Surrogate-model predictions

compound & theory & remark & work of separation [J/m²] \\
\hline
cubic YB12(110)/orthorhombic YF3(010) interface & ML-r2SCAN+rVV10 & this method failed a lab check: work of separation & 0.58 \\
cubic Pt(110)/cubic Au(110) interface & ML-r2SCAN+rVV10 & - & 3.86 \\
cubic Rb2S(111)/cubic Li3Sb(111) interface & ML-r2SCAN+rVV10 & - & 0.46 \\
tetragonal Ca4P2O(001)/cubic RbCaF3(100) interface & ML-r2SCAN+rVV10 & - & 1.14 \\
Pm-3m TbHg(100) on Pnma Pt3Ge2(101) & ML-r2SCAN+rVV10 & - & 3.51 \\
cubic FeCo(110)/cubic PrH2(111) interface & ML-r2SCAN+rVV10 & - & 2.68 \\
cubic Co(111)/orthorhombic NiSi(011) interface & ML-r2SCAN+rVV10 & - & 3.4 \\
orthorhombic ScSi(010)/rhombohedral La4Ti3O12(01-12) interface & ML-r2SCAN+rVV10 & this method failed a lab check: work of separation & 1.55 \\
cubic LaS(100)/tetragonal Nb4N5(100) interface & ML-r2SCAN+rVV10 & - & 1.92 \\
F-43m BeTe(100) on P-42m AgIn5Se8(001) & ML-r2SCAN+rVV10 & - & 0.98 \\
tetragonal TaO2(100)/hexagonal MoC(10-11) interface & ML-r2SCAN+rVV10 & - & 2.75 \\
tetragonal CoSn2(101)/tetragonal NbRu(111) interface & ML-r2SCAN+rVV10 & - & 3.46 \\
I4/mcm Ta2Si(112) on P63mc ZnO(11-20) & ML-r2SCAN+rVV10 & this method failed a lab check: work of separation & 2.99 \\
cubic CdS(110)/orthorhombic SrSnO3(001) interface & ML-r2SCAN+rVV10 & - & 1.3 \\
V(110)–B-terminated MgB2(0001) interface & ML-r2SCAN+rVV10 & this method has passed no lab check, and failed one on pairs that react & 6.99 \\
orthorhombic MoP2(021)/cubic DyH2(111) interface & ML-r2SCAN+rVV10 & - & 2.06 \\